Predictions of a model fitted to DFT for materials that may not exist

Compound; Symmetry; Case; Functional; Remark; Result
W₂O₂Te₃Se₄F₈; Cc; -; ML-r2SCAN+U+rVV10; -; electron effective mass along [001] 1.66 mₑ
NbTiGe₂As₂; P4mm; -; ML-r2SCAN; -; DOS at the Fermi level (SOC included) 0.299 per eV per atom
ordered GeSe₀.₇₅S₀.₂₅; Pmn2₁; -; ML-r2SCAN+rVV10; -; mass density 5.10 g/cm³
BaSe(100) on HgF₂(111); -; -; ML-r2SCAN+rVV10; -; interface dipole potential step ΔV -1.96 eV
C₄H₇LiO₆; P2₁/c; -; ML-r2SCAN+rVV10; -; n-type DOS effective mass 7.1 mₑ
Al₁₂GeO₂₀; I23; -; ML-r2SCAN; -; absolute hydrostatic piezoelectric constant dh 0.01 pC/N
Cs2PbCd2S4; C2/m; -; ML-r2SCAN; -; mass density 5.04 g/cm³
Ni3Sn2O7; Cmc21; (110) surface, from the bulk band edges; ML-r2SCAN; -; CBM depth below vacuum 5.08 eV
Mn₃YBa₄O₁₂; R3̄m; -; ML-r2SCAN+U; -; unsigned degree of spin polarisation at EF 97.2 %
AuIr₃La₂Sb₄; P4̄m2; -; ML-r2SCAN; -; energy width ΔE of the hyperbolic window 0.000 eV
ErCoGe2; P-6m2; -; ML-r2SCAN; -; ρλ figure of merit along the worst transport axis 33.4 ×10⁻¹⁶ Ω m²
Sc4Rh2Au; P3m1; -; ML-r2SCAN; -; minimum plasma frequency 3.15 eV
In₂Rh₃Ba; P6/mmm; -; ML-r2SCAN; -; atomization energy per atom with SOC 4.18 eV per atom
Sr4Ca2La2Mg; Pnma; -; ML-r2SCAN; -; V/N 45.3 A^3/atom
calcium nitride fluoride; Pnma; -; ML-HSE06; -; optical birefringence 0.084
ZrS₃(001) on SrSiO₃(111̄); -; -; ML-r2SCAN+rVV10; -; interface dipole potential step ΔV 0.11 eV
SnIrHo; Pnma; -; ML-r2SCAN; -; 66 component of the elastic stiffness tensor in Voigt notation 33.8 GPa
ZnSe(110) contacted by NbCr₂; -; -; ML-r2SCAN with HSE06 band edges; this method failed a lab check; hole injection barrier 1.62 eV
ZnS₁₋ₓSeₓ (x = 0.625)/Zn₀.₇₅Cd₀.₁₈₇₅Mg₀.₀₆₂₅Se interface grown on Zn₀.₈₇₅Cd₀.₁₂₅Se(001); -; -; ML-HSE06 + SOC; -; predicted band gap of ZnS₀.₃₇₅Se₀.₆₂₅ 2.36 eV
CPtZnGa; I-4m2; -; ML-r2SCAN; -; absorptive part of the interband relative permittivity at 0.5 eV 13.0
InₓGa₁₋ₓAs (x = 0.9375)/In₀.₄₃₇₅Al₀.₅₆₂₅As₀.₆₂₅P₀.₃₇₅ interface grown on InP(001); -; -; ML-HSE06 + SOC; -; predicted band gap of In₀.₉₃₇₅Ga₀.₀₆₂₅As 0.334 eV
Zn₂CuSiAu₄; R3̄m; -; ML-r2SCAN; -; reflectivity at the dip 64.2 %
Au₃Pt₂Ca₃; C2/m; -; ML-r2SCAN+rVV10; -; first (lowest) plasmon energy 10.3 eV
PtHoSr₂O₆; P2₁/c; -; ML-r2SCAN; -; bulk modulus (K) 154 GPa